Rough figures, taken from calculations and perturbed at random

At the approximate HSE06 level, the Si vacancy immediately neighbouring the P_Si substitutional defect in 3C-SiC (remark: P_Si–v_Si can rearrange into a lower defect; v_Si can rearrange into a lower defect) shows a binding energy in the neutral charge state of 1.34 eV. At the approximate HSE06 level, Be occupying one Ga site immediately neighbouring one Li atom in place of a host Ga atom in hexagonal GaN shows a binding energy (positive if they attract) (Be_Ga(-1) + Li_Ga(-1) → Be_Ga–Li_Ga(-2)) of -0.22 eV. According to approximate HSE06, C on O's site next to Mo on In's site in c-In2O3 (remark: a level of C_O–Mo_In may be missing; at or just beyond a band edge in HSE06) has a +1/0 charge-state transition energy above the VBM of 2.49 eV. At the approximate HSE06 level, a complex of In replacing a Ga atom and substitutional N on the O sublattice in beta-Ga2O3 (space group C2/m) shows a ε(0/-1) referenced to the valence band edge of 2.3 eV. According to approximate HSE06, a Si_Hf substitution next to titanium at a hafnium site in polar orthorhombic HfO2 has a transition level above valence band (-2/-3) of 5.38 eV. At the approximate HSE06 level, a single Sn atom replacing Si with S substituting for Si as its nearest neighbour in diamond cubic Si (space group Fd-3m) shows a binding energy of the pair in charge state +2 of 0.18 eV. At the approximate HSE06 level, a complex of the oxygen vacancy and a vacant oxygen site in rock-salt MgO shows a position of the +3/+2 level above the VBM of 2.13 eV. According to approximate HSE06, the Li_Al-Zn_Al complex in wurtzite AlN (space group P63mc) has a location of ε(-1/-2) above the valence band edge of 1.76 eV. At the approximate HSE06 level, substitutional Ga on the Hf site as a nearest neighbour of substitutional C on the O site in Hf0.5Zr0.5O2 in hafnia's polar orthorhombic form, with Hf and Zr in alternate (001) planes (remark: the host may rearrange around C_O–Ga_Hf(+5); C_O–Ga_Hf(+5) may not be converged; the host may rearrange around C_O(+6); C_O(+6) may not be converged; the host may rearrange around Ga_Hf(+1)) shows a Fermi-level-dependent binding energy at the host's own trapped hole's level of 1.77 eV. According to approximate HSE06, an aluminum atom occupying a germanium site next to substitutional boron on the germanium sublattice in germanium has a pair binding energy for a Fermi level at the conduction band's bottom of -0.47 eV. At the approximate HSE06 level, a complex of the Ge vacancy and Si at a site normally held by Ge at nearest-neighbour separation in quartz-type GeO2 (remark: Si_Ge–v_Ge(0) has rearranged away from the named sites; the host may rearrange around Si_Ge–v_Ge(0); Si_Ge–v_Ge can rearrange into a lower defect; v_Ge can rearrange into a lower defect) shows a reaction energy gain for Si_Ge(0) + v_Ge(0) → Si_Ge–v_Ge(0) of -0.03 eV. At the approximate HSE06 level, the Ge_Zr-Nb_Zr pair in monoclinic ZrO2 shows an energy lowering upon pairing, Ge_Zr(+1) + Nb_Zr(+1) → Ge_Zr–Nb_Zr(+2) of -0.02 eV. At the approximate HSE06 level, P on Si's site next to a vacancy of N in β-Si3N4 (remark: P_Si–v_N can rearrange into a lower defect) shows an energy released by the reaction P_Si(+1) + v_N(-1) → P_Si–v_N(0) of 2.34 eV. At the approximate HSE06 level, a single Ag atom replacing Cd immediately neighbouring As at a site normally held by Te in zinc-blende CdTe (remark: the host may rearrange around As_Te(+1)) shows an energy lowering upon pairing, Ag_Cd(0) + As_Te(+1) + h⁺ → Ag_Cd–As_Te(+2) of 0.61 eV. According to approximate r2SCAN, Sn_i in charge state +4 in Al2O3 (space group R-3c) (corundum) (remark: 1 of the search's elastic bands or relaxations gave no result, which could hide a lower path; In r2SCAN a form with the displaced host atom further from the guest, or the host further rearranged, lies up to 0.4 eV below the lowest compact form) has a migration barrier (in all three dimensions) of 3.72 eV. According to approximate HSE06, a complex of Mg substituting for B and an empty B lattice site at nearest-neighbour separation in h-BN (space group P63/mmc) (remark: Mg_B–v_B(0) can rearrange into a lower defect; Mg_B–v_B(0) has rearranged away from the named sites; Mg_B–v_B(-1) has rearranged away from the named sites; Mg_B–v_B can rearrange into a lower defect) has a 0/-1 ionization level above the VBM of 2 eV. According to approximate HSE06, a nearest-neighbor pair of a Si_Hf substitution and aluminum substituting for silicon in hafnon (HfSiO4) (remark: Al_Si–Si_Hf can rearrange into a lower defect) has a -2/-3 thermodynamic level (from VBM) of 6.09 eV. At the approximate HSE06 level, a nearest-neighbor pair of a Li_Zn substitution and Hf in place of one In atom in InGaZnO4 (space group P2/m) (an ordered alloy) shows a +2/+1 charge-state transition energy above the VBM of 0.11 eV. According to approximate HSE06, the nearest-neighbour pair of a single O vacancy and a single C atom replacing O in α-quartz SiO2 (remark: C_O–v_O(0) has rearranged away from the named sites) has a neutral binding energy of 1.16 eV. At the approximate r2SCAN level, vacancy-assisted Zn on Be sites (with V_Be) [-2] in BeO (wurtzite) shows a kinetic barrier to long-range diffusion (within the (0 0 1) plane) of 1.46 eV.